According to ML-r2SCAN, monoclinic SrTi₂O₅ [C2/m, monoclinic] has an ε(0) of 49.4.